Machine-learning estimates, not calculations

formula	theory	remark	work of separation [J/m²]
P-3m1 TiS2(0001) on Cmcm AgCuS(010)	ML-predicted r2SCAN+rVV10	-	0.3
NdZn(100)/LaAsTe(001) interface	ML-predicted r2SCAN+rVV10	this method failed a lab check: work of separation	1.6
Ag(111)/ZnTe(100) interface	ML-predicted r2SCAN+rVV10	this method failed a lab check: work of separation	0.9
Fm-3m CaSe(100) on F-43m LuNiSb(110)	ML-predicted r2SCAN+rVV10	-	0.8
Pm-3m LaZn(110) on C2/c Ta6S(10-1)	ML-predicted r2SCAN+rVV10	-	2.6
ZrTe3(10-1)/Bi(0001) interface	ML-predicted r2SCAN+rVV10	-	0.4
P41212 SiO2(100) on P42/nmc ZrO2(100)	ML-predicted r2SCAN+rVV10	-	2.8
Dy(10-10)/WN(0001) interface	ML-predicted r2SCAN+rVV10	-	5
MgAg(110)/monoclinic MoO2(10-1) interface	ML-predicted r2SCAN+rVV10	-	1.9
Im-3m Nb(111) on P2/c InNbO4(010)	ML-predicted r2SCAN+rVV10	this method failed a lab check: work of separation	2.7
Rh(001) on Co-ended CoSi(111) (FeSi structure)	ML-predicted r2SCAN+rVV10	this method has passed no lab check, and failed one on pairs that react	4.6
C2/m TaAs2(20-1) on I4/mmm Na4OI2(001)	ML-predicted r2SCAN+rVV10	this method failed a lab check: work of separation	0.3
I4/mmm NbGa3(112) on Pnma LaGaO3(100)	ML-predicted r2SCAN+rVV10	this method failed a lab check: work of separation	1.2
Pb(111) on a β-gallia-type Al2O3(100) substrate	ML-predicted r2SCAN+rVV10	this method failed a lab check: a work of adhesion's change between two substrates	0.4
YIr2(110)/NdMg2(111) interface	ML-predicted r2SCAN+rVV10	-	3.5
Cu3Au(111) on Nb2O5(100) (B-type pentoxide structure)	ML-predicted r2SCAN+rVV10	this method failed a lab check: a work of adhesion's change between two substrates	1.2